crystal; theory; remark; Young's modulus [GPa]
amorphous Sb42Pb18Te15Se25; ML-r²SCAN+rVV10; a learned potential made the glass; 25.1